formula, space group, theory, modulus of elasticity in shear [GPa]
InCu6Ge, P-6m2, ML-r2SCAN+rVV10, 47.6
HgTl2Se3, Pmma, ML-r²SCAN, 8.8
As2P9, C2/c, ML-r2SCAN+rVV10, 16.1
BiCu2, Fd-3m, ML-r2SCAN+D4, 30.9
Er3O4Cl, Cmcm, ML-r²SCAN, 41.1
Zn4Sb, Pm-3m, ML-GGA-PBEsol, 10.5
BeLu2O4, P6/mmm, ML-r²SCAN, 72
NbGa8SiNi4O2, P4/nmm, ML-r²SCAN, 57
ScLaC2, Pnma, ML-r2SCAN+rVV10, 60
Nb2ZrBeO8, C2/c, ML-r²SCAN, 73
CuGe2, I4/mcm, ML-GGA-PBEsol, 27.8
Ti3Ni4In, P4/mmm, ML-r²SCAN, 51
V8Sr3RaO24, Pmna, ML-r2SCAN+rVV10, 26.1
GaLi2Te3, Cc, ML-r²SCAN, 7.8
BeSc3Zr4As8, P-3m1, ML-r²SCAN, 66
Hf2SnS6, C2/m, ML-r2SCAN+rVV10, 22.3